Machine-learning estimates, not calculations

ML-estimated r²SCAN+rVV10 predicts that the Fe3Al(100)/TaS2(0001) interface has a work per unit area to separate the interface into two free surfaces of 2.56 J/m2.